A machine-learned model estimated all of the following values to approximate the stated functional; they are not calculations or measurements. Some random noise has been added.

For the defect-pair binding energy of InGaAs2 (P-4m2) containing Te on the As sublattice and Pt occupying one Ga site as nearest neighbours (remark: all defects neutral), estimated HSE06 yields 0.4 eV.
Estimated neutral-pair binding energy (positive when the pair is more stable than its separate neutral parts) for Bi on the Si sublattice in the first coordination shell of the Na interstitial in 3C-SiC (estimated HSE06): 0.1 eV.
According to estimated HSE06, the pairwise binding energy for a pair of adjacent defects in Ge (Fd-3m) comprising Cd occupying one Ge site and the O-on-Ge substitution (remark: all defects neutral) equals 1.84 eV.
Within the estimated HSE06 approximation, the pair dissociation energy (energy needed to split the neutral pair into isolated neutral defects) for F on a host lattice site as a nearest neighbour of the Mg-on-Ge substitution in Ge takes the value 2.70 eV.
In the case of a complex of Bi at a site normally held by Mo and the V_Te defect at nearest-neighbour separation in monolayer MoTe2, the pair binding strength (energy by which the neutral pair lies below its separate neutral constituents) from estimated HSE06 is about 2.0 eV.
For a monovacancy with one Si and two As substituted in its first shell in germanium (remark: all defects neutral), the total vacancy-dopant binding energy at the estimated HSE06 level of theory is about 2.8 eV.
The short answer is that the estimated r2SCAN segregation energy for a substitutional Bi atom in the interfacial region of Ta5Si3/Ge(001) (remark: an idealized interface) is -1.7 eV.
